These calculated values have been blurred a little, so none is exact

Formula; System; Method; Energy barrier for diffusion (excluding formation) (along [0 1 0]) [eV]
HfO2; N on the O site paired with a O vacancy in charge state -1, monoclinic; approximate r2SCAN; 3.31